* orthorhombic ordered Cd0.75Hg0.25SiAg2S4 (space group Pmn21): ML-r²SCAN largest shear d 20.2 pC/N
* tetragonal Zn7Hg24CuTe32 (space group P-42m): ML-r2SCAN+rVV10 lead of parallel spins over the best other order -4 meV per magnetic atom
* monoclinic HfLi2N2 (space group C2/m): ML-r²SCAN vibrational free energy (200 K) 68.1 meV/atom
* monoclinic Al3AsTe3 (space group Cm), T = 300 K: ML-r2SCAN+rVV10 lattice thermal conductivity (c) 5.4 W/(m K)
* monoclinic Zn2MgLi4S5 (space group Pm): ML-r2SCAN shifted to the HSE06 gap refractive index at long wavelengths 2.06
* tetragonal AlGa2Ru4Cr (space group P4/mmm): ML-r²SCAN daylight through a 10 nm film 18.1 %
* CsGe2AlS4 (space group I-42m), neutral Ge vacancy, Ge-rich: ML-r²SCAN unrelaxed formation energy 1.91 eV
* Mg4Mn3Zn3Pd8Au4 (space group P4/mmm): ML-r²SCAN permittivity at 633 nm (ε1) -9.3